# Neural-network predictions for possibly hypothetical materials (not simulated directly)

Formula & Functional & Shortest distance across [Å] \\
\hline
I4/mmm Gd2BiO2(103) on Fm-3m TiC(100) & ML-r2SCAN+rVV10 & 2.06 \\